Estimates, from a fitted model

Columns: ML-estimated hardness [HV]; ML-estimated thermal conductivity [W/mK]; ML-estimated Debye temperature θ_D [K]
Li0.63Fe1.37OHSe: 280 2.44 289
CaCeN2 (P63/mmc, hexagonal): 800 7.8 437
Mg3Zn2Sn5As10: 410 3.18 271
EuIr4Te2Ge4 (I-42m, tetragonal): 629 2.37 230
Mg2.98Y0.02Sb1.5Bi0.5: 62 1.24 206
HfCo2Sb: 900 16.2 335
V2N3: 1500 13.2 676
Cu2PbO3: 370 3.38 250